Properties predicted by machine learning for possibly hypothetical materials (not simulated directly).

[ML-r2SCAN+rVV10 with HSE06 band edges] Ca4As2O (001) (I4/mmm) on Al2O3 (0001) (R-3c): valence band offset Ev(Ca4As2O) − Ev(Al2O3) = 4.0 eV
[ML-r2SCAN+rVV10 with HSE06 band edges] ZnGa2O4 (100) (Fd-3m) on Ge (110) (Fd-3m): valence band offset Ev(ZnGa2O4) − Ev(Ge) = -3.8 eV
[ML-r2SCAN+rVV10 with HSE06 band edges] F-43m CuBr(110) on Pmc21 AlGaN2(010) [wurtzite (10-10)]: valence band offset Ev(CuBr) − Ev(AlGaN2) = 1.5 eV
[ML-r2SCAN+rVV10 with HSE06 band edges] B6P (0001) (R-3m) on Ag3AsS4 (010) (Pmn21): valence band offset Ev(B6P) − Ev(Ag3AsS4) = -1.0 eV
[ML-r2SCAN+rVV10 with HSE06 band edges] AlGaN2 (100) (Pmc21) [wurtzite (11-20)] on TiO2 (110) (P42/mnm): valence band offset Ev(AlGaN2) − Ev(TiO2) = 1.1 eV
[ML-r2SCAN+rVV10 with HSE06 band edges] LaAlO3 (01-12) (R-3c) on NdIrO3 (01-12) (R-3c) (remark: 4f levels left out): valence band offset Ev(LaAlO3) − Ev(NdIrO3) = -1.5 eV
[ML-r2SCAN+rVV10 with HSE06 band edges] P-3m1 BaMg2As2(10-11) on Pm-3m CsPbBr3(100): valence band offset Ev(BaMg2As2) − Ev(CsPbBr3) = 0.4 eV
[ML-r2SCAN+rVV10 with HSE06 band edges] MoS2 (0001) (P63/mmc) on LaSF (001) (P4/nmm), fit 2: valence band offset Ev(MoS2) − Ev(LaSF) = 1.3 eV
[ML-r2SCAN+rVV10 with HSE06 band edges] ThOTe (001) (P4/nmm) on Ta2O5 (100) (C2/c): valence band offset Ev(ThOTe) − Ev(Ta2O5) = 3.3 eV
[ML-r2SCAN+rVV10 with HSE06 band edges] Cu2ZnGeS4 (001) (I-42m) on TeO2 (100) (P41212): valence band offset Ev(Cu2ZnGeS4) − Ev(TeO2) = 1.9 eV
[ML-r2SCAN+rVV10 with HSE06 band edges] CaCN2 (01-12) (R-3m) on Zn2SnO4 (001) (Imma) [spinel (100)]: valence band offset Ev(CaCN2) − Ev(Zn2SnO4) = 0.9 eV
[ML-r2SCAN+rVV10 with HSE06 band edges] R-3m Ba3V2O8(01-12) on Pm-3m UO3(100): valence band offset Ev(Ba3V2O8) − Ev(UO3) = -0.8 eV